Estimates, from a fitted model

For each compound: ML-estimated bulk modulus K [GPa]; ML-estimated Debye temperature [K]; ML-estimated hardness [gigapascals]; ML-estimated linear expansion coefficient [10⁻⁶/K]
SrI2H4O2 (C2/c) | 21, 188, 1.0, 26.9
CrS8V4 | 90, 404, 5.3, 12.9
YSrSi4P3N12 | 140, 670, 16, 4.6
WYGe3 | 120, 296, 6.6, 10.6
Cr2GeO4 | 130, 496, 11, 8.4
Co3CaO6 | 110, 440, 9, 10.5
molybdenum monocarbide (MoC) | 350, 756, 23, 4.9
AgInTm | 80, 229, 2.9, 15.2